Estimated by a model fitted to DFT

surrogate HSE06 gives the nearest-neighbour configuration of a single C interstitial and the H_i defect in wurtzite GaN (remark: shallow levels aren't counted) a E(0/-1) − E_VBM of 3.17 eV.